# Neural-network predictions for materials that may not exist

We ran ML-r2SCAN+rVV10 on the NdSe(100)/Na₂Te(111) interface (remark: this method failed a lab check) and found that its work of separation is 0.41 J/m^2.